Within ML-DFT (r2SCAN), Rh13Ir8Al2B6 (Fm-3m) is found to have a DOS(E$_{F}$) of 0.71 per eV per atom.